Formula & Space group & Case & Theory & Work function [eV] \\
\hline
tungsten silicide W$_{3}$Si$_{2}$ & P4/mbm & (211) face & ML-r²SCAN+rVV10 & 4.66 \\